Surrogate-model predictions

We ran estimated HSE06 hybrid DFT on interstitial Ni next to interstitial O in wurtzite AlN in P63mc (remark: shallow levels aren't counted) and found that its transition level above valence band (+2/+1) is 1.06 eV.

When Ag on Hf's site next to Sn on Hf's site in monoclinic HfO2 in P21/c is calculated with ML-HSE06 hybrid DFT (remark: shallow levels aren't counted), the transition level above valence band (+1/0) is 0.47 eV.

We ran ML-HSE06 hybrid DFT on a pair made of antisite C on the Si sublattice and an interstitial vanadium atom in 4H-SiC in P6₃mc (remark: shallow levels aren't counted) and found that its transition level above valence band (+3/+2) is 0.71 eV.

When Zn migration by the interstitial mechanism in ZrO2 in P42/nmc (tetragonal, charge 0) is calculated with ML-HSE06 hybrid DFT, the migration barrier is 1.27 eV.

When Sc on Zn's site next to Si on S's site in zinc-blende ZnS in F-43m is calculated with ML-HSE06 hybrid DFT, the binding energy (positive if they attract) (between neutral defects) is 2.46 eV.

When the Mo–Nb complex (MoIn–NbIn) in indium phosphide InP is calculated with ML-HSE06 hybrid DFT (remark: shallow levels aren't counted), the transition level above valence band (+3/+2) is 0.39 eV.

When the Be–In complex (BeW–InW) in 2H-WSe₂ in P6₃/mmc is calculated with ML-HSE06 hybrid DFT (remark: shallow levels aren't counted), the transition level above valence band (0/-1) is 0.32 eV.

We ran ML-predicted HSE06 hybrid DFT on the N–N complex (Nᵢ–Nᵢ) in zinc oxide ZnO (remark: shallow levels aren't counted) and found that its transition level above valence band (+1/0) is 1.24 eV.

We ran estimated HSE06 hybrid DFT on Ba on Ga's site next to Mg on Ga's site in zinc-blende GaAs in F-43m and found that its binding energy (positive if they attract) (between neutral defects) is 0.64 eV.

When Li on Si's site next to interstitial Li in α-quartz SiO2 in P3221 is calculated with ML-predicted HSE06 hybrid DFT, the binding energy (positive if they attract) (between neutral defects) is 7.71 eV.

We ran ML-estimated HSE06 hybrid DFT on the Sn–H complex (Sn(Al)–Hᵢ) in alpha-Al₂O₃ in R-3c and found that its binding energy (positive if they attract) (Sn_Al(0) + H_i(-1) → Sn_Al–H_i(-1)) is 1.2 eV.

We ran ML-HSE06 hybrid DFT on the K–Mo complex (KGa–MoGa) in β-Ga₂O₃ and found that its binding energy (positive if they attract) (Fermi level at the host's own trapped hole's level) is -0.22 eV.

When Te hopping between interstitial positions in magnesium oxide MgO (doubly positive) is calculated with estimated HSE06 hybrid DFT, the migration barrier is 1.68 eV.

We ran ML-HSE06 hybrid DFT on the As–La complex (AsO–LaY) in cubic Y₂O₃ in Ia-3 and found that its binding energy (positive if they attract) (between neutral defects) is 0.2 eV.

We ran ML-predicted HSE06 hybrid DFT on the C–Se complex (CSi–SeN) in β-Si₃N₄ and found that its binding energy (positive if they attract) (C_Si(-2) + Se_N(-1) → C_Si–Se_N(-3)) is 3.08 eV.

We ran ML-estimated HSE06 hybrid DFT on the Cu–Mn complex (Cuᵢ–Mnᵢ) in Si (remark: shallow levels aren't counted) and found that its transition level above valence band (+2/+1) is 0.52 eV.

We ran surrogate HSE06 hybrid DFT on the Cu–N complex (Cu(Ga)–Nᵢ) in gallium nitride GaN and found that its binding energy (positive if they attract) (between neutral defects) is 3.19 eV.